Surrogate-model predictions

Formula & Symmetry & Case & Theory & Remark & Thermodynamic +1/0 level above the valence band [eV] \\
\hline
monoclinic HfO2 & P21/c & one Sn atom in place of a host Hf atom paired with one B atom in place of a host Hf atom at nearest-neighbour distance & surrogate HSE06 & shallow levels aren't counted & 0.72 \\